Estimated by a model fitted to DFT

## LaMg₂(110)/SrGd₂O₄(001) interface
ML-estimated r2SCAN+rVV10 results
remark: this method failed a lab check: work of separation
work of separation: 1.6 J/m²

## Cr(110) on WSi-ended W5Si3(110) (W5Si3 structure)
ML-estimated r2SCAN+rVV10 results
remark: this method has passed no lab check, and failed one on pairs that react
work of separation: 4.6 J/m²

## TaSb₂(001)/BaSnO₃(110) interface
ML-estimated r2SCAN+rVV10 results
remark: this method failed a lab check: work of separation
work of separation: 3 J/m²

## AgInS₂(101)/Xe(110) interface
ML-estimated r2SCAN+rVV10 results
work of separation: 0.2 J/m²

## NbP(001)/YMg(100) interface
ML-estimated r2SCAN+rVV10 results
work of separation: 3.1 J/m²

## I4/mmm TiAl3(112) on Pna21 CdP2(010)
ML-estimated r2SCAN+rVV10 results
remark: this method failed a lab check: work of separation
work of separation: 1.4 J/m²

## B-type pentoxide-structured Ta₂O₅(110) covered by Sr(111)
ML-estimated r2SCAN+rVV10 results
remark: this method failed a lab check: a work of adhesion's change between two substrates
work of separation: 1.9 J/m²

## Al(110)/CoAl₂O₄(100) interface
ML-estimated r2SCAN+rVV10 results
remark: this method failed a lab check: work of separation
work of separation: 2.2 J/m²